ML-r2SCAN+rVV10 with HSE06 band edges gives hexagonal CdS(10-10) on a cubic BaTe(100) substrate a conduction band offset ΔEc (positive if lower in BaTe) of -0.6 eV. ML-r2SCAN+rVV10 with HSE06 band edges gives cubic BaO(100) on a chalcopyrite ZnSnSb2(110) substrate a conduction band offset ΔEc (positive if lower in ZnSnSb2) of 1.0 eV. ML-r2SCAN+rVV10 with HSE06 band edges gives R-3m CdCl2(0001) on Pm-3m Sr3BiN(100) a conduction band offset ΔEc (positive if lower in Sr3BiN) of -0.5 eV. ML-r2SCAN+rVV10 with HSE06 band edges predicts that antifluorite Li2O(111) on an antifluorite K2S(110) substrate, fit 3 has a conduction band offset ΔEc (positive if lower in K2S) of 2.8 eV. ML-r2SCAN+rVV10 with HSE06 band edges gives hexagonal ZnO(10-10) on a rhombohedral Ge4As2Te7(0001) substrate a conduction band offset ΔEc (positive if lower in Ge4As2Te7) of 0.6 eV. ML-r2SCAN+rVV10 with HSE06 band edges predicts that R3m CsGeI3(11-20) on R-3c Al2O3(0001) has a conduction band offset ΔEc (positive if lower in Al2O3) of -5.1 eV. ML-r2SCAN+rVV10 with HSE06 band edges predicts that cubic PbS(100) on a cubic BaTe(100) substrate has a conduction band offset ΔEc (positive if lower in BaTe) of -1.1 eV. ML-r2SCAN+rVV10 with HSE06 band edges gives tetragonal BiOCl(001) on a rhombohedral Al2O3(01-12) substrate a conduction band offset ΔEc (positive if lower in Al2O3) of -5.2 eV. ML-r2SCAN+rVV10 with HSE06 band edges gives trigonal SnSe2(0001) on a cubic BeS(110) substrate a conduction band offset ΔEc (positive if lower in BeS) of -2.1 eV. ML-r2SCAN+rVV10 with HSE06 band edges gives orthorhombic MgGeN2(010) on an orthorhombic P(010) substrate a conduction band offset ΔEc (positive if lower in P) of 1.3 eV. ML-r2SCAN+rVV10 with HSE06 band edges gives Pmc21 ScAlN2(100) [wurtzite (11-20)] on Pmn21 AgCu2PS4(010) a conduction band offset ΔEc (positive if lower in AgCu2PS4) of 1.3 eV. ML-r2SCAN+rVV10 with HSE06 band edges predicts that tetragonal CdZnTe2(100) [zincblende (110)] on a rhombohedral RbLaS2(10-11) substrate has a conduction band offset ΔEc (positive if lower in RbLaS2) of -0.6 eV. ML-r2SCAN+rVV10 with HSE06 band edges predicts that half-Heusler YNiSb(110) on an orthorhombic Sb2Se3(100) substrate has a conduction band offset ΔEc (positive if lower in Sb2Se3) of -0.1 eV. ML-r2SCAN+rVV10 with HSE06 band edges gives Fm-3m CaF2(111) on R-3m RbDyS2(10-14) (remark: 4f levels left out) a conduction band offset ΔEc (positive if lower in RbDyS2) of 1.8 eV. ML-r2SCAN+rVV10 with HSE06 band edges predicts that Pnma SrCaSi(001) on P-4m2 Ga2AsP(112) [zincblende (110)] has a conduction band offset ΔEc (positive if lower in Ga2AsP) of -0.6 eV. ML-r2SCAN+rVV10 with HSE06 band edges gives P42/nmc Zn3P2(100) on Pnma SrCaGe(100) a conduction band offset ΔEc (positive if lower in SrCaGe) of 0.2 eV. ML-r2SCAN+rVV10 with HSE06 band edges gives F-43m InP(110) on Pm-3m BaSnO3(110), fit 2 a conduction band offset ΔEc (positive if lower in BaSnO3) of 1.2 eV. ML-r2SCAN+rVV10 with HSE06 band edges predicts that P63mc InN(10-10) on I-42d ZnSiAs2(110) has a conduction band offset ΔEc (positive if lower in ZnSiAs2) of -2.0 eV. ML-r2SCAN+rVV10 with HSE06 band edges gives R-3c Al2O3(01-12) on R-3m MgAl2Se4(0001) a conduction band offset ΔEc (positive if lower in MgAl2Se4) of 3.8 eV. ML-r2SCAN+rVV10 with HSE06 band edges predicts that trigonal CaSb2O6(11-20) on a rhombohedral MgTiO3(0001) substrate has a conduction band offset ΔEc (positive if lower in MgTiO3) of -1.2 eV. ML-r2SCAN+rVV10 with HSE06 band edges gives monoclinic Lu2SiO5(10-1) on a tetragonal ZrO2(101) substrate a conduction band offset ΔEc (positive if lower in ZrO2) of 0.8 eV. ML-r2SCAN+rVV10 with HSE06 band edges gives monoclinic Te2O5(10-1) on a tetragonal Bi2O2Se(112) substrate a conduction band offset ΔEc (positive if lower in Bi2O2Se) of 0.3 eV. ML-r2SCAN+rVV10 with HSE06 band edges predicts that trigonal Te(10-10) on a cubic ScN(100) substrate has a conduction band offset ΔEc (positive if lower in ScN) of -0.2 eV. ML-r2SCAN+rVV10 with HSE06 band edges predicts that anti-bixbyite Mg3P2(110) on an orthorhombic RuSb2(010) substrate, fit 2 has a conduction band offset ΔEc (positive if lower in RuSb2) of 0.9 eV. ML-r2SCAN+rVV10 with HSE06 band edges predicts that R-3c AlF3(01-12) on Pnma SrCaSn(100), fit 2 has a conduction band offset ΔEc (positive if lower in SrCaSn) of 1.1 eV. ML-r2SCAN+rVV10 with HSE06 band edges predicts that rhombohedral CsICl2(01-12) on a kesterite Cu2ZnSnS4(100) substrate has a conduction band offset ΔEc (positive if lower in Cu2ZnSnS4) of 0.9 eV. ML-r2SCAN+rVV10 with HSE06 band edges predicts that α-BiNbO4(010) on a zircon-type HfSiO4(110) substrate has a conduction band offset ΔEc (positive if lower in HfSiO4) of -0.8 eV. ML-r2SCAN+rVV10 with HSE06 band edges predicts that Pnma TaVO5(100) on R-3 CaSnO3(01-12) has a conduction band offset ΔEc (positive if lower in CaSnO3) of -1.8 eV. ML-r2SCAN+rVV10 with HSE06 band edges predicts that hexagonal GaN(0001)A on a rhombohedral RbDyO2(0001) substrate (remark: 4f levels left out) has a conduction band offset ΔEc (positive if lower in RbDyO2) of -3.9 eV. ML-r2SCAN+rVV10 with HSE06 band edges gives cubic AlP(110) on a cubic Ge(110) substrate, fit 2 a conduction band offset ΔEc (positive if lower in Ge) of -0.2 eV. ML-r2SCAN+rVV10 with HSE06 band edges gives cubic SrS(100) on a monoclinic SrSiO3(11-1) substrate a conduction band offset ΔEc (positive if lower in SrSiO3) of -0.4 eV. ML-r2SCAN+rVV10 with HSE06 band edges predicts that monoclinic As2Te3(001) on a monoclinic HfZrO4(001) [ferroelectric hafnia (100)] substrate has a conduction band offset ΔEc (positive if lower in HfZrO4) of -1.7 eV.